Machine-learning estimates, not calculations

According to ML-predicted r²SCAN, W migration by the vacancy mechanism in Al2O3 [C2/m] (θ-phase, on Al's site, paired with a vacancy of Al, charge 0) has a migration barrier of 3.05 eV.